Approximate values: calculated results with some random noise added.

This section concerns Pd migration by the interstitial mechanism in ZrSiO4 (I41/amd, zircon-type, charge +2), whose E_mig along [0 0 1] in approximate r²SCAN is about 0.59 eV.
Modelling a F_O-Ca_Zr pair in m-ZrO₂ (remark: the host may rearrange around Ca_Zr(0)) with approximate HSE06, one finds that the binding energy (neutral defects, energy released on pairing) is about 4.46 eV.
For orthorhombic YSi(010)/ε-GaSe(0001) (remark: this method failed a lab check: a barrier's change between two metals on one substrate), the Schottky barrier height for electrons at the approximate r2SCAN+rVV10 with HSE06 band edges level of theory is 0.32 eV.
As for the Cd-on-Al or Cd-on-Ga substitutional defect at the interface of Al₀.₂₅Ga₀.₇₅As on (001) GaAs (1.56×10¹⁴ per cm²), the partition energy E_part (in Al₀.₂₅Ga₀.₇₅As − in GaAs) with approximate r²SCAN comes out at about -0.06 eV.
Question: For Sb in place of Ge or Si at the interface of Ge on Si(110) (1.59×10¹⁴ per cm²), what is the E(Si site, 3rd atomic layer of Si) − E(main interface site) in approximate HSE06? Answer: about 0.02 eV.
The short answer is that the approximate r2SCAN with HSE06 band edges Schottky barrier height for holes for RuGa on AlN(000-1) (remark: this method failed its lab check) is 2.5 eV.
Going by approximate r2SCAN (VASP, on a learned potential's structure, coarse mesh), the mean segregation energy ΔE_seg per point defect for a (11-24) grain boundary in Ru with interstitial S at site 2 should be -2.06 eV.
This section concerns a v_N-Si_B pair in c-BN, whose ε(+/0) − E_v in approximate HSE06 is 3.14 eV.
Next is a P_Si-B_Si pair in alpha-quartz SiO₂, where approximate HSE06 puts the metastable ε(0/−) − E_v at about 7.57 eV.
In the approximate HSE06 description of Mn_Al in wurtzite AlN, the E_c − ε(2+/+) is 4.46 eV.
For a Hᵢ-v_Al pair in theta-Al₂O₃, the approximate HSE06 binding energy (neutral defects, energy released on pairing) is about 5.5 eV.
Entry for La on Al's site next to Y on Al's site in alpha-Al2O3 (R-3c): approximate HSE06 binding energy (neutral defects, energy released on pairing) = -0.17 eV.
[approximate HSE06 (VASP, on a learned potential's structure, coarse mesh)] The mean segregation energy ΔE_seg per point defect for a Σ17(530) grain boundary in Cu with substitutional S at the tight site is about -1.35 eV.
Approximate HSE06 predicts the band offset shift (Si₀.₅Ge₀.₅ − Ge) for O as an interstitial at the interface of Si0.5Ge0.5 on Ge(001) (1.55×10¹⁴ per cm²) (remark: the alloy is an ordered stand-in) to be 0.05 eV.
The approximate HSE06 prediction for the binding energy (neutral defects, energy released on pairing) of Ga on Si's site next to Mg on Si's site in alpha-quartz SiO2 (P3221) (remark: the host may rearrange around Mg_Si(0)) is about 2.73 eV.
